Estimates for ideal, clean interfaces

{"formula": "hexagonal Ti2GaC(0001)/cubic ThO2(111)", "xc": "estimated r2SCAN+rVV10", "remark": "this method failed a lab check: work of separation", "work of interfacial separation [J m⁻²]": 2.02}
{"formula": "tetragonal Pt3Ge(112)/orthorhombic YScO3(001)", "xc": "estimated r2SCAN+rVV10", "remark": "this method failed a lab check: work of separation", "work of interfacial separation [J m⁻²]": 2}